formula, space group, method, electron mass (along c) [m_e]
Bi₂CuS₅Sc, Cmc2₁, ML-r2SCAN+rVV10, 0.77
BiMg2O2(AsO4), P-1, ML-DFT-r2SCAN, 0.81